Estimates, from a fitted model

For each compound: ML-estimated bandgap [electron-volts]; ML-estimated α_L [10⁻⁶/K]; ML-estimated temperature of fusion [K]; ML-estimated thermal conductivity [W/(cm K)]; ML-estimated atomic volume [Å³/atom]
Co2 Ge1 O6 S1 is 3.43, 11, 1251, 0.030, 12.31
AlZn2Cu0.85Ag0.15Te4 is 2.01, 9, 1292, 0.028, 27.7
Tl0.8In0.97Sn0.03Se2 is 1.60, 8, 986, 0.0049, 28.1
Dy4 O4 Se4 Sn1 is 1.24, 12, 1770, 0.016, 19.15
Ge1 Sb2 Zn1 is 0.54, 7.6, 770, 0.074, 28.1
Cu1.95Au0.1Mn0.98Sn0.99Se4 is 1.21, 7.9, 1020, 0.019, 23.8
Fe5 Mg6 O4 S7 is 1.71, 11, 1590, 0.032, 16.12
As4 Cd1 Si2 Zn1 is 1.74, 6.2, 1184, 0.046, 22.5
Ge0.48Sn0.52O2 is 3.96, 4.7, 1743, 0.38, 10.67
As4 In1 K1 Sn1 Sr3 is 0.90, 17, 1398, 0.009, 29.3
Cs2Al2Sb1.96Bi0.04O7 (space group P-3m1) is 4.09, 14, 1287, 0.013, 19.38
K2Co2O3 is 1.98, 20, 1286, 0.027, 17.37
Mg0.34Ga1.66O3 is 5.18, 6.1, 1972, 0.09, 11.13
Ru0.79Ga0.21O2 is 0.42, 6.7, 1529, 0.09, 10.39
Co4 Ge4 H2 O15 is 2.55, 8, 1403, 0.042, 10.01
Cs0.5Rb0.5Pr2Ag3Te5 is 1.21, 19, 1228, 0.0046, 31.8
Fe0.153In0.017ZrSe2 (space group P-3m1) is 0.53, 13, 1600, 0.023, 23.9
K3Cr2P3O0.04S11.96 is 1.52, 21, 962, 0.012, 24.6
Na2Ge1.5Si0.5Hg3S8 is 2.73, 14, 880, 0.0058, 23.8
K4Cd0.8Zn0.2As2 is 1.20, 30, 964, 0.011, 37.9
BiSe0.95S0.05Br is 1.56, 22, 768, 0.0069, 28.8
Rb0.15Cs1.85O is 1.74, 28, 765, 0.008, 32.6
Li1 P1 Se3 is 2.01, 22, 718, 0.019, 23.4
Br3 I3 Rb2 Sn2 is 1.73, 31, 630, 0.0034, 40.0